According to ML-r²SCAN on a learned potential's paths, Na migration by the vacancy mechanism in NaBe2(AsO3)H2 [C2] (charge: 1, path: the easiest) has a migration energy of 0.80 eV.
At the ML-r²SCAN+rVV10 level, the orthorhombic bismuth oxide(2 1 0) surface [No. 61] shows an E$_{vac}$ − E$_{VBM}$ of 5.24 eV.
According to ML-r²SCAN+rVV10, the Ta(110)/TaN-terminated Ta$_2$N(−12−11) (ε-Fe2N type) interface (remark: this method failed a lab check) has a work of separation W$_{sep}$ of 4.56 J/m^2.
At the ML-r²SCAN+rVV10 level, non-crystalline Si$_{0.38}$Ca$_{0.33}$Hf$_{0.29}$O$_{1.67}$ (remark: a learned potential made the glass) shows an E-modulus of 87 GPa.
According to ML-r²SCAN+rVV10, Na12Ce9Ga2BiSe24 [P1, No. 1] has a predicted band gap E$_g$ of 0.71 eV.
At the ML-r²SCAN with hybrid band edges level, amorphous Hf0.8Er0.2O1.9 on 4H-SiC (remark: a learned potential made the glass; this method failed a lab check; 4f levels left out) shows a conduction band discontinuity ΔE$_c$ (positive if higher in Hf$_{0.8}$Er$_{0.2}$O$_{1.9}$) of 0.75 eV.
At the ML-r²SCAN level, Cd2RhTaO6 [P63/mmc] (at 300 K) shows a lattice contribution to thermal conductivity in the isotopically pure limit of 5.7 W/mK.
According to ML-r²SCAN, a Hf$_2$Si contact on Ge(100) has an energy per unit interface area of 0.79 J/m^2.
At the ML-r²SCAN level, La2Si2B2Pd5Rh3 [C2/m] shows an electrical resistivity at 300 K of 35.5 μΩ-cm.
According to ML-r²SCAN, trigonal AgPt$_2$Sn$_6$ [No. 162] has a plasma frequency of 4.83 eV.
According to ML-r²SCAN, amorphous Zr53Ir25Cu12Ta10 (remark: a learned potential made the glass) has a mass density of 10.69 g/cm³.
According to ML-r²SCAN+U, monoclinic Ca$_4$Cl$_{30}$Fe$_6$Zn$_5$ [No. 14] has a bulk modulus K of 20.2 GPa.